Calculated results with some random noise added

We ran approximate HSE06 on F(O) diffusing via V(O), q = +3 in LaAlO3 [R-3c] (rhombohedral) (remark: The guest and the vacancy have formal charges of one sign, so they may repel, and be kept together only by the definition) and found that its rate-limiting migration barrier (in all three dimensions) is 1 eV.
We ran approximate r2SCAN on interstitial B diffusion in HfZrO4 [Pc] (ordered ferroelectric, charge -1) and found that its energy barrier for diffusion (excluding formation) (along [0 0 1]) is 1.55 eV.
We ran approximate r2SCAN on migration of interstitial Cr in CaF2 [Fm-3m] (fluorite-type, charge +1, unpaired electrons: 5) (remark: r2SCAN's barrier changed by -0.31 eV from the smaller supercell to the larger, so it may not be converged in the cell's size) and found that its migration barrier (in all three dimensions) is 1.65 eV.
We ran approximate r2SCAN on B on the Ge site paired with a Ge vacancy [-1] in Ge (diamond-cubic) (remark: At the lowest form or the saddle a carrier is only weakly bound, and spreads over much of the supercell) and found that its diffusion barrier (in all three dimensions) is 2.28 eV.
When interstitial Sb, q = -1 in zinc-blende ZnS is calculated with approximate r2SCAN (remark: In r2SCAN a form with the displaced host atom further from the guest, or the host further rearranged, lies up to 0.2 eV below the lowest compact form), the hopping barrier for long-range diffusion (in all three dimensions) is 0.64 eV.
When Au(i) in the +1 charge state in Y2O3 (bixbyite) is calculated with approximate HSE06, the migration barrier (in all three dimensions) is 0.81 eV.
We ran approximate HSE06 on diffusing P interstitials in charge state +1 in Cu2O (cuprite) (remark: At the highest saddle the closed shell isn't the lowest electronic state) and found that its migration enthalpy (in all three dimensions) is 0.99 eV.
We ran approximate r2SCAN on W migration by the interstitial mechanism in TiO2 [P42/mnm] (rutile, charge +6) and found that its kinetic barrier to long-range diffusion (within the (0 0 1) plane) is 1.64 eV.
When substitutional Ta on the Al sublattice diffusing with a Al vacancy in fcc Al is calculated with approximate r2SCAN, the kinetic barrier to long-range diffusion (in all three dimensions) is 2.52 eV.
We ran approximate r2SCAN on the Sn_Zn–V_Zn complex carrying total charge 0 in ZnTe [F-43m] (zinc-blende) and found that its energy barrier for diffusion (excluding formation) (in all three dimensions) is 1.2 eV.
We ran approximate HSE06 on germanium migration by the vacancy mechanism in SiC [F-43m] (3C, on Si's site, paired with a vacancy of Si, charge -1, unpaired electrons: 3) (remark: If the spin changes on the way, to 1 unpaired electrons, the barrier in r2SCAN could be as low as 3.52 eV; If the spin changes on the way, to 1 unpaired electrons, the barrier in HSE06 could be as low as 3.47 eV) and found that its activation energy for migration (in all three dimensions) is 3.63 eV.
When N migration by the vacancy mechanism in MoS2 [P63/mmc] (bulk 2H, on S's site, paired with a vacancy of S, charge -1, unpaired electrons: 2) is calculated with approximate HSE06, the activation energy for migration (within the (0 0 1) plane) is 3.02 eV.
We ran approximate r2SCAN on diffusing Cl interstitials, q = +1 in BeO (wurtzite) and found that its energy barrier for diffusion (excluding formation) (within the (0 0 1) plane) is 1.72 eV.